Estimates for ideal, clean interfaces

With ML-estimated r2SCAN+rVV10, we obtain for the orthorhombic Sc₂Te₃ (001)/cubic ZnSe (110) interface a work of separation (WoS) of 0.9 J/m^2.
Calculations on the cubic LaPd₃ (110)/D8m W₅Si₃ (110) interface with ML-estimated r2SCAN+rVV10 yield a work of separation (WoS) of 3.6 J/m^2.
With ML-estimated r2SCAN+rVV10, we obtain for I4/mcm Ni2B(110) on Pnma NiGe(001) a work of separation (WoS) of 3.7 J/m^2.
With ML-estimated r2SCAN+rVV10, we obtain for the face-centered cubic Rh (111)/rhombohedral ScAlCO (011̄2) interface (remark: this method failed a lab check: work of separation) a work of separation (WoS) of 2 J/m^2.
Calculations on the face-centered cubic Au (100)/tetragonal InGaAs₂ (100) [zincblende (110)] interface with ML-estimated r2SCAN+rVV10 (remark: this method failed a lab check: work of separation) yield a work of separation (WoS) of 1.4 J/m^2.
With ML-estimated r2SCAN+rVV10, we obtain for the monoclinic As₂Te₃ (001)/trigonal Ho₂O₂Se (011̄1) interface a work of separation (WoS) of 0.4 J/m^2.
Calculations on the hexagonal NbSe₂ (0001)/cubic PrB₆ (111) interface with ML-estimated r2SCAN+rVV10 yield a work of separation (WoS) of 0.8 J/m^2.
Calculations on the cubic RuAl (100)/cubic GeTe (110) interface with ML-estimated r2SCAN+rVV10 (remark: this method failed a lab check: work of separation) yield a work of separation (WoS) of 3.7 J/m^2.